Machine-learning estimates (not first-principles results)

We ran ML-r2SCAN+rVV10 on In7Si7P4Se3S7 (P-1) and found that its predicted band gap is 0.00 eV. We ran ML-r2SCAN+rVV10 on KCu6F12 (potassium copper fluoride) (R-3) and found that its predicted band gap is 0.00 eV. When Ag1 Al2 Ga2 Li1 Ru6 (P31m) is calculated with ML-r²SCAN, the predicted band gap is 0.00 eV. When Bi1 Co1 O6 Sb1 (P42nm) is calculated with ML-r2SCAN+U, the predicted band gap is 0.14 eV.